Surrogate-model predictions for materials that may not exist (not simulated directly):

With ML-r2SCAN+rVV10, we obtain for monoclinic Bi$_{3}$AsSe$_{3}$ (space group P2$_{1}$/m) (temperature: 300) a directionally averaged lattice thermal conductivity κ$_{l}$ at 300 K for a monoisotopic composition (Peierls–Boltzmann equation, r2SCAN) of 1.18 W/m·K.
Calculations on orthorhombic FeSc$_{2}$TeO$_{8}$ (space group Cmmm) (at 300 K) with ML-r2SCAN+U yield a monoisotopic lattice thermal conductivity of 14.9 W/m·K.
Calculations on orthorhombic Y$_{3}$LuMg$_{2}$Pd$_{2}$O$_{12}$ (space group Pna2$_{1}$) (temperature: 300) with ML-r2SCAN yield a directionally averaged lattice thermal conductivity κ$_{l}$ at 300 K for a monoisotopic composition (Peierls–Boltzmann equation, r2SCAN) of 4.9 W/m·K.
Calculations on tetragonal Sn$_{3}$HgBi$_{2}$Te$_{4}$Se$_{3}$ (space group P$\bar{4}$) (at 300 K) with ML-r2SCAN yield a monoisotopic lattice thermal conductivity of 0.49 W/m·K.
With ML-r2SCAN, we obtain for monoclinic Ga$_{14}$TcSiN$_{16}$ (space group Cm) (at 300 K) a monoisotopic lattice thermal conductivity of 64 W/m·K.
With ML-r2SCAN, we obtain for monoclinic K$_{2}$PbBi$_{2}$O$_{6}$ (space group C2/m) (at 300 K) a monoisotopic lattice thermal conductivity of 2.29 W/m·K.
With ML-r2SCAN+U, we obtain for FrCuFeF6 (space group P1) (at 300 K) a monoisotopic lattice thermal conductivity of 1.12 W/m·K.
Calculations on orthorhombic BaZn$_{2}$Ti$_{2}$O$_{7}$ (space group Imm2) (at 300 K) with ML-r2SCAN yield a monoisotopic lattice thermal conductivity of 5.0 W/m·K.
Calculations on monoclinic Tl$_{2}$LuSc$_{5}$S$_{10}$ (space group Pm) with ML-r2SCAN yield a directionally averaged lattice thermal conductivity κ$_{l}$ at 300 K for a monoisotopic composition (Peierls–Boltzmann equation, r2SCAN) of 0.97 W/m·K.
With ML-r2SCAN+rVV10, we obtain for monoclinic ordered BaSe$_{0.2}$S$_{0.8}$ (space group C2/m) (at 300 K) a monoisotopic lattice thermal conductivity of 4.4 W/m·K.
Calculations on rhombohedral nickel(II) fluoride (space group R$\bar{3}$m) (at 300 K) with ML-r2SCAN+U+rVV10 yield a monoisotopic lattice thermal conductivity of 20.0 W/m·K.
Calculations on monoclinic Na$_{2}$P$_{2}$S$_{6}$ (space group C2) (at 300 K) with ML-r2SCAN+rVV10 yield a monoisotopic lattice thermal conductivity of 0.67 W/m·K.